ML-DFT-r2SCAN predicts that tetragonal CoRhGe [#129] has a plasma frequency of 3.12 eV.